formula; theory; remark; electron injection barrier [eV]
Ni3Si/N-terminated diamond(100); ML-r2SCAN with HSE06 band edges; this method failed a lab check; 3.2